Surrogate-model predictions

- hafnon, HfSiO4, Ni in place of one Hf atom paired with P on the Si site: ML-predicted HSE06 binding energy associated with Ni_Hf(-3) + P_Si(-3) → Ni_Hf–P_Si(-6) -1.17 eV
- Ge (Fd-3m), diffusing C interstitials, q = -1, diamond-cubic: ML-r2SCAN migration enthalpy 0.48 eV
- monoclinic HfO2, Si in place of one O atom next to a N interstitial: ML-predicted HSE06 (remark: shallow levels aren't counted) ε(+3/+1) above the valence band maximum 2.78 eV
- zinc-blende BN, complex of the N_i defect and one P atom in place of a host N atom at nearest-neighbour separation: ML-predicted HSE06 reaction energy gain for P_N(+1) + N_i(+2) → P_N–N_i(+3) 2.51 eV
- α-quartz SiO2, O interstitial and substitutional F on the O site on neighbouring sites: estimated HSE06 neutral binding energy 4.67 eV
- wurtzite GaN (P63mc), As_N-W_Ga complex: ML-HSE06 binding energy (positive if they attract) (between neutral defects) 0.62 eV
- w-AlN, P atom occupying a N site beside C in place of one Al atom: ML-HSE06 binding energy (positive if they attract) (C_Al(+1) + P_N(0) → C_Al–P_N(+1)) 1.91 eV
- Hf0.5Zr0.5O2 in hafnia's polar orthorhombic form, with Hf and Zr in alternate (001) planes, Zr vacancy next to a vacancy on the Zr site: ML-HSE06 (remark: shallow levels aren't counted) -1/-2 transition level relative to the CBM (downward) 4.01 eV
- bixbyite Sc2O3, first-neighbour pair formed by one W atom in place of a host Sc atom and Mg occupying one Sc site: ML-estimated HSE06 binding energy for Mg_Sc(-1) + W_Sc(-1) → Mg_Sc–W_Sc(-2) -0.12 eV
- A-type La2O3, phosphorus in place of one lanthanum atom paired with tantalum in place of one lanthanum atom: surrogate HSE06 binding energy (positive if they attract) (P_La(+2) + Ta_La(+2) → P_La–Ta_La(+4)) 0.42 eV
- β-Ga2O3 (C2/m), C in place of one O atom paired with Fe in place of one Ga atom: ML-predicted HSE06 binding energy evaluated at mid-gap 0.4 eV
- α-Al2O3, P at a site normally held by O adjacent to the Sc-on-Al substitution: ML-HSE06 binding energy for all-neutral constituents 0.24 eV
- β-SiC, interstitial Li next to interstitial N: estimated HSE06 charge-conserving binding energy for Li_i(+1) + N_i(0) → Li_i–N_i(+1) 0.76 eV
- InGaZnO4 (P2/m), complex of Ba on the Ga site and substitutional K on the In sublattice, an ordered alloy: estimated HSE06 (remark: shallow levels aren't counted) transition level above valence band (-1/-2) 1.38 eV
- zinc-blende BAs, N at an interstitial site adjacent to the V_As defect: estimated HSE06 pair binding energy for a Fermi level at the conduction band's bottom 2.47 eV
- TaN (P-6m2), vacancy-assisted Mg on N sites (with V_N), WC-type: estimated r2SCAN migration barrier 4.43 eV
- zinc-blende GaAs, nearest-neighbor pair of a Ga atom at an interstitial site and Mg on the Ga site: ML-HSE06 binding energy (positive if they attract) (Mg_Ga(-1) + Ga_i(+1) → Mg_Ga–Ga_i(0)) 0.59 eV
- bulk 2H-MoS2, Ta_Mo-Ta_Mo complex: ML-predicted HSE06 equilibrium binding energy at the valence band's top -0.18 eV
- monoclinic ZrO2, interstitial Mn beside C in place of one O atom: ML-HSE06 E_B (neutral) 2.54 eV
- fluorite CeO2, Nb atom occupying a Ce site beside a Mg_Ce substitution: estimated HSE06 (remark: shallow levels aren't counted) +1/-1 level, VBM-referenced 1.06 eV
- silicon, Ag_Si-N_i complex: ML-HSE06 (remark: shallow levels aren't counted) transition level above valence band (0/-1) 0.78 eV
- bulk 2H-WSe2, Hf on W's site next to a vacancy of W: ML-estimated HSE06 stabilization energy of the pair in Hf_W(0) + v_W(0) → Hf_W–v_W(0) 1.15 eV
- In0.5Ga0.5As, with In and Ga in alternate (001) planes (the real alloy is mostly random), complex of substitutional Sn on the Ga sublattice and the As vacancy: ML-estimated HSE06 binding energy with the Fermi level at the conduction band's bottom 0.51 eV
- rutile GeO2 (P42/mnm), As at a site normally held by Ge next to Mo at a site normally held by Ge: ML-HSE06 defect-pair binding energy for As_Ge(+1) + Mo_Ge(+2) → As_Ge–Mo_Ge(+3) -0.59 eV